Estimates from a network trained on simulations (not calculations)

We ran ML-G0W0 with spin-orbit coupling on Li₂HfSnO₅ (lithium hafnium tin oxide) (Cmcm) and found that its estimated band gap E_g is 5.7 eV.